Estimated by a model fitted to DFT

| crystal | method | remark | separation work [J m-2] |
|---|---|---|---|
| orthorhombic SrNbO3 (010)/cubic IrP3 (100) interface | ML-estimated r2SCAN+rVV10 | this method failed a lab check: work of separation | 1.9 |
| P63/mcm Mn5Ge3(10-10) on C2/m NbTe2(10-1) | ML-estimated r2SCAN+rVV10 | - | 0.9 |